Neural-network predictions for real and hypothetical materials:

ML-r²SCAN predicts that a neutral Ta vacancy in Sc2TaRe3 [R-3m] (Ta-rich) has a formation energy E_f of 4.07 eV.

ML-r²SCAN predicts that LuSm7O12 [I212121] has a static dielectric constant of 13.8.

ML-r²SCAN gives Ba3Sr8Ca3 [Pmm2] an electron-phonon resistivity at 300 K of 60 micro-ohm cm.

an ML model of a learned potential gives S-Sb-As glass (35 at.% Sb and 18 at.% As, balance S) a mass density (ρ) of 4.17 g/cc.

ML-r²SCAN gives Ti2GdIrO6 [C2/m] a mh of 2.13 mₑ.

ML-r²SCAN gives W on InGaAs2(110) an areal energy density of the interface of 1.87 J m⁻².

ML-r2SCAN with HSE06 band edges predicts that ReSi on 4H-SiC(000-1) (remark: this method failed a lab check) has an n-type barrier height of 1.56 eV.

ML-r2SCAN+rVV10 gives I4/mmm In(101) on P-3m1 CaMg2As2(0001) (remark: this method failed a lab check) a work of separation per unit area of 0.77 J m⁻².

ML-r2SCAN+rVV10 with HSE06 band edges predicts that Im-3m Fe(110) on Imma SiB3(110) (remark: this method failed a lab check) has an n-type barrier height of 0.87 eV.

ML-r²SCAN predicts that RbGd2CuS4 [P-43m] has a ΔEf of -1.84 eV/atom.

ML-r²SCAN predicts that the (130) surface of Bi2WO6 [Cmce] has an ionization potential (IP) of 6.71 eV.

ML-r2SCAN+rVV10 with HSE06 band edges predicts that N on S's site in InSb2S4Cl [C2/m] (in the growth that favours it most) (remark: further charges may be stable) has an E_form (EF at midgap) of 2.19 eV.

ML-r²SCAN gives CsCuPaSe3 [Cmcm] (remark: without LO-TO splitting) a highest Γ-point phonon frequency of 209 cm⁻¹.

an ML model of a learned potential predicts that amorphous Se96Ta4 oxynitride with 36% N has a mass density (ρ) of 3.90 g/cc.

ML-r2SCAN with HSE06 band edges predicts that interstitial H (H_i) in Y2(ThN2)3 [C2/m] (remark: further charges may be stable) has an E(+1/0) - E_VBM of 1.84 eV.

ML-r2SCAN+rVV10 predicts that Sr6AsMg3Se2 [C2/m] has a predicted energy band gap of 0.00 eV.